Throughout this document, values are a machine-learned model's estimates of what the named functional would produce, not calculations or measurements. Some random noise has been added.

If ML-r2SCAN is used for N on a host lattice site placed at the Gd3Si5 (AlB2 type with ordered vacancies)-on-Si(110) interface (remark: an idealized interface), the resulting dopant segregation energy is about -3.4 eV.
Applied to a substitutional N atom at the ScPt/Si(111) interface (remark: an idealized interface), ML-r2SCAN gives the bulk-to-interface segregation energy as -1.08 eV.
What does ML-r2SCAN give for the interfacial dopant segregation energy of interstitial Hf where Sc3Si5 (AlB2 type with ordered vacancies) meets Si(001) (remark: an idealized interface)? about -2.0 eV.
In this work, the interface segregation energy (lowest-energy interface site minus semiconductor bulk site) for an interstitial W atom at the interface of amorphous Zr0.6Tm0.4O1.54N0.17 on Si(001) (remark: an idealized interface; a learned potential made the glass) at the ML-r2SCAN level is -5.3 eV.
For a system consisting of the Hf (hcp)/SiGe(001) interface with one Bi atom in place of a host Si atom (remark: an idealized interface), the ML-r2SCAN solute segregation energy (energy with the dopant at its preferred interface site less that with it in the semiconductor) is -2.1 eV.
Turning to the Cr3Ge/SiGe(001) interface with the Zn_Si substitutional defect (remark: an idealized interface), the ML-r2SCAN best-site segregation energy amounts to -0.9 eV.
The ML-r2SCAN data give the interface segregation energy (lowest-energy interface site minus semiconductor bulk site) for a single Ni interstitial at the interface of Ge(111) with an overlayer of TiC (remark: an idealized interface) as about -1.14 eV.
What does ML-r2SCAN give for the best-site segregation energy of Mg substituting for Si in the interfacial region of Ga/Si(111) (remark: an idealized interface)? about -1.4 eV.
The ML-r2SCAN data give the segregation energy (minimum dopant energy over interface sites minus its energy within the semiconductor) for a single B interstitial located at the Si(001)/amorphous SnO2 boundary (remark: an idealized interface; a learned potential made the glass) as -4.01 eV.
Within the ML-r2SCAN approximation, the minimum segregation energy (interface minus semiconductor interior, at the most favourable site) for the As-on-Si substitution at the junction of amorphous Al0.6Nd0.4O1.5 and Si(001) (remark: an idealized interface; a learned potential made the glass) takes the value about -0.48 eV.
Evaluating the interfacial segregation energy for an interstitial Mn atom at the boundary between Si(001) and a film of HfGe (remark: an idealized interface) with ML-r2SCAN gives -3.3 eV.
In the case of Li at an interstitial site sitting between the NiSi film and the Ge(110) surface (remark: an idealized interface), the interfacial segregation energy (energy at the preferred interface site, taking the semiconductor interior as zero) from ML-r2SCAN is about -1.2 eV.
The ML-r2SCAN functional places the bulk-to-interface segregation energy for substitutional In on the Si site placed at the Nb-on-SiGe(001) interface (remark: an idealized interface) at -1.6 eV.
Result for interstitial Ti at the junction of ScGe and Si(110) (remark: an idealized interface), ML-r2SCAN level, segregation energy per dopant atom: -2.2 eV.
Based on ML-r2SCAN, the energy of segregation (dopant at the optimal interface site minus dopant in the semiconductor) for Cu at an interstitial site at the interface of Ge(110) with an overlayer of Ti5Si3 (remark: an idealized interface) is estimated at -2.66 eV.
Estimated bulk-to-interface transfer energy (dopant energy at the best interface site minus that in the semiconductor) for an interface between V2H and Si(001) containing substitutional N (remark: an idealized interface) (ML-r2SCAN): about -2.49 eV.
Entry for Sn on a host lattice site at the interface between Mo3Ge (A15) and Ge(001) (remark: an idealized interface): ML-r2SCAN segregation energy per dopant atom = -0.4 eV.
